Estimates, from a fitted model

For each compound: ML-estimated Debye temperature [K]; ML-estimated bulk modulus B [GPa]; ML-estimated volume per atom [Å³]
PtMn2 is 332 130 14.53
BaSi₃Rh is 349 90 19.31
B₄H₆Se₄Tc is 225 17 14.48
Ni₂Ga₂La is 228 90 17.74
TaS₀.₂Se₁.₈ is 203 50 21.6
SnAlY is 322 68 23.2
Ru₄Cu₃YO₁₂ is 489 230 10.23
InNb₅Sb₂ is 309 150 19.00
Nb₀.₃₇Zr₀.₆₃ is 183 110 21.2
ZrBe₁₃ is 993 120 9.03
NiHg3 is 130 77 18.50
PrCo4As12 is 396 120 17.05
Na₂Ni₀.₈₁H₂Pd₀.₁₉ is 339 28 13.78
orthorhombic RbDyAgS₃ (space group Pnma, No. 62) is 218 41 25.0
Ge₂Pd₃ is 260 150 15.18
hexagonal Sc₀.₈₉Nb₀.₁₁Fe₂ (space group P6₃/mmc, No. 194) is 424 130 14.41